Compound & Space group & Functional & Result \\
\hline
Sc4V21Rh7C16 & C2/m & ML-r²SCAN, quasi-harmonic to first order & r²SCAN orientation-averaged coefficient of linear thermal expansion at 300 K 6.4 10⁻⁶/K \\
Au3Hg5Ni & P-4m2 & ML-r²SCAN+rVV10, quasi-harmonic to first order & r²SCAN orientation-averaged coefficient of linear thermal expansion at 300 K 18.7 10⁻⁶/K \\
Y4AgGa3 & Amm2 & ML-DFT-r2SCAN & mean linear CTE at 300 K 12.2 10⁻⁶/K \\
YAgO2 & R-3m & ML-r²SCAN, quasi-harmonic to first order & r²SCAN orientation-averaged coefficient of linear thermal expansion at 300 K 3.2 10⁻⁶/K \\
GeTa2O6 & Pnma & ML-DFT-r2SCAN & mean linear CTE at 300 K 4.8 10⁻⁶/K \\
Nb5Al8P4C3N2 & R-3m & ML-DFT-r2SCAN & mean linear CTE at 300 K 6.6 10⁻⁶/K \\
CaAg2(SeO3)2 & C2/m & ML-r²SCAN, quasi-harmonic to first order & r²SCAN orientation-averaged coefficient of linear thermal expansion at 300 K 15.1 10⁻⁶/K \\
NiPt7 & Fm-3m & ML-DFT-r2SCAN & mean linear CTE at 300 K 10.0 10⁻⁶/K \\
Be4IrO6 & Amm2 & ML-DFT-r2SCAN & mean linear CTE at 300 K 4.2 10⁻⁶/K \\
Bi2S3 & R-3m & ML-r²SCAN+rVV10 & mean linear CTE at 300 K 14.3 10⁻⁶/K \\
FeCrSn2 & Fm-3m & ML-r²SCAN, quasi-harmonic to first order & r²SCAN orientation-averaged coefficient of linear thermal expansion at 300 K 20.2 10⁻⁶/K \\
Sc6Cr16Ge7 & Fm-3m & ML-r²SCAN, quasi-harmonic to first order & r²SCAN orientation-averaged coefficient of linear thermal expansion at 300 K 12.1 10⁻⁶/K \\
Mo2C & Pm-3m & ML-DFT-r2SCAN & mean linear CTE at 300 K 5.7 10⁻⁶/K \\
MgAl2 & Fm-3m & ML-DFT-r2SCAN & mean linear CTE at 300 K 17.5 10⁻⁶/K \\
Ti2GeO2 & P63/m & ML-DFT-r2SCAN & mean linear CTE at 300 K 9.4 10⁻⁶/K \\
CaAl2O4 & Pnma & ML-r²SCAN, quasi-harmonic to first order & r²SCAN orientation-averaged coefficient of linear thermal expansion at 300 K 7.9 10⁻⁶/K \\